Estimated by a model fitted to DFT

1. trigonal SrZn₂As₂ (101̄1)/tetragonal barium titanate (100) stack: estimated r2SCAN+rVV10 ideal work of separation 1.19 J m-2
2. hexagonal Pt₂Si₃ (0001)/ε-GaSe (0001) stack: estimated r2SCAN+rVV10 (remark: this method failed a lab check: work of separation) ideal work of separation 1.06 J m-2
3. Y(0001) on ReB2(10−10) (rhenium diboride structure): estimated r2SCAN+rVV10 (remark: this method has passed no lab check, and failed one on pairs that react) ideal work of separation 4.01 J m-2
4. I4/mmm WSi2(001) on F-43m ScNiBi(110): estimated r2SCAN+rVV10 (remark: this method failed a lab check: work of separation) ideal work of separation 2.41 J m-2
5. t-ZrO₂ (100)/tetragonal Ca₂ZnN₂ (001) stack: estimated r2SCAN+rVV10 ideal work of separation 1.95 J m-2
6. D0a Cu₃Al (001)/cubic strontium oxide (100) stack: estimated r2SCAN+rVV10 (remark: this method failed a lab check: work of separation) ideal work of separation 0.92 J m-2
7. R-3c Ni3C(10-14) on Pa-3 PdSb2(110): estimated r2SCAN+rVV10 ideal work of separation 3.42 J m-2
8. B2 HoHg (110)/cubic silicon (110) stack: estimated r2SCAN+rVV10 (remark: this method failed a lab check: work of separation) ideal work of separation 2.7 J m-2
9. cubic iridium (111)/tetragonal copper dialuminide (101) stack: estimated r2SCAN+rVV10 ideal work of separation 4.61 J m-2
10. orthorhombic cesium lead bromide (010)/rhombohedral KHoS₂ (101̄4) stack: estimated r2SCAN+rVV10 ideal work of separation 0.65 J m-2
11. Fd-3m LuIr2(110) on Pm-3n Nb3Sn(110): estimated r2SCAN+rVV10 ideal work of separation 6.77 J m-2
12. cubic YbHg (111)/face-centered cubic platinum (111) stack: estimated r2SCAN+rVV10 ideal work of separation 3.43 J m-2
13. P4mm PbTiO3(100) on I-42d ZnSnAs2(110): estimated r2SCAN+rVV10 ideal work of separation 0.72 J m-2
14. hexagonal nickel antimonide (101̄0)/rhombohedral RbLaO₂ (101̄4) stack: estimated r2SCAN+rVV10 (remark: this method failed a lab check: work of separation) ideal work of separation 0.66 J m-2
15. trigonal silver subfluoride (011̄1)/cubic iridium (111) stack: estimated r2SCAN+rVV10 ideal work of separation 2.24 J m-2
16. Fd-3m ZrW2(111) on I4/mmm Gd2BiO2(001): estimated r2SCAN+rVV10 ideal work of separation 3.29 J m-2